None of the values below was calculated or measured; each is a machine-learned estimate of what the named method would yield. Some random noise has been added.

The surrogate r2SCAN functional places the dopant segregation energy for a single B interstitial at the buried interface of LaSi2-covered Ge(001) (remark: an idealized interface) at about -2.8 eV.
Note that the surrogate HSE06 pair stabilization energy (energy saved by combining two neutral defects into a neutral complex) for a pair of adjacent defects in Si comprising a single Ti interstitial and Mg on a host lattice site is 2.63 eV.
For a cluster of two B and two Sb substituted next to a vacancy in silicon (remark: all defects neutral), the total cluster binding energy expected from surrogate HSE06 is 4.8 eV.
The surrogate r2SCAN prediction for the solute segregation energy (energy with the dopant at its preferred interface site less that with it in the semiconductor) of the Be_Si substitutional defect at an interface site in the CuAl/Si(001) stack (remark: an idealized interface) is -1.7 eV.
We consider an interstitial Au atom attached to a single B2V defect in silicon (remark: all defects neutral), for which the surrogate HSE06 binding energy of the added interstitial is 5.2 eV.
Checked the surrogate HSE06 defect-pair binding energy (all species neutral, positive for attraction) for the Cl_i defect as a nearest neighbour of the N_i defect in WS2 (P63/mmc) and got 0.5 eV.
For Ta-ended TaN(0001) (ε-TaN structure) coated with Ni(001), with a sheet density of 1.2e15 P atoms per cm² at the boundary (remark: this method has passed no lab check, and failed one on pairs that react), we find the surrogate r2SCAN+rVV10 relaxed work of separation (impurity left on the energetically preferred surface) to be 3.5 J/m2.
For the neutral-state binding energy for a defect pair in SiGe, ordered as zinc blende (the real alloy is random) with substitutional La on the Si site next to S occupying one Si site, the surrogate HSE06 value is 1.8 eV.
The predicted relaxed work of separation (impurity left on the energetically preferred surface) for a film of TiAl(101) on tetragonal zirconia-type HfO2(101) with 3.3e14 Ti atoms per square centimetre at the interface (remark: not checked against measurements), using surrogate r2SCAN, is 0.9 J/m2.
[surrogate r2SCAN+rVV10] The work of separation for TiN(001)/NiGe(210) (MnP structure) with O at 14.0 atoms per nm² between film and substrate (remark: this method has passed no lab check, and failed one on pairs that react) is about 1.6 J/m².
Based on surrogate r2SCAN, the best-site segregation energy (interface minus semiconductor interior) for substitutional Se on the Ge site at the plane of contact between TaSi2 and Ge(110) (remark: an idealized interface) is estimated at -2.7 eV.
Method: surrogate r2SCAN; property: segregation energy per atom (most stable interface position minus a position inside the semiconductor); structure: interstitial Fe at the V4As3/Si(111) interface (remark: an idealized interface); value: -2.3 eV.
If surrogate HSE06 is used for an interstitial S atom paired with substitutional C at nearest-neighbour distance in germanium (remark: all defects neutral), the resulting defect-pair binding energy is 0.9 eV.
